formula; space group; system; method; remark; result
a-Hf14.2Al11.2Zn6.3Zr5.6O62.7; -; -; ML-r2SCAN with HSE06's shift; "a learned potential made the glass; this method failed a lab check"; predicted Tauc gap 5.31 eV
yttrium in cobalt at 500 K; -; -; ML-DFT-r2SCAN; -; free energy of segregation to grain boundaries -1.52 eV
a-SiO2/a-HfO2 (oxide layer: 50% Ca + 50% Ge); -; -; ML-DFT-r2SCAN; "a learned potential made the glass; this method failed a lab check; the HfO2 is largely crystalline"; threshold shift -0.467 V
Pt3SeS2; C2/c; S vacancy (VS); ML-DD-RSH-CAM; further charges may be stable; transition level above valence band (+1/0) 0.46 eV
Mo10H10Br4MnP2; C2/c; -; ML-r2SCAN+rVV10; without LO-TO splitting; highest zone-center phonon 1683 cm⁻¹
InTlPtPdAg; I-4m2; -; ML-DFT-r2SCAN; -; predicted band gap 0.00 eV
SnSr3Te7; P222; -; ML-DFT-r2SCAN; -; shear modulus 15.8 GPa
Zn2NiSe3; Cmc21; temperature: 300; ML-r2SCAN+rVV10; -; mean lattice thermal conductivity with one isotope of each element at 300 K by the Boltzmann equation in r2SCAN 8.5 W/(m K)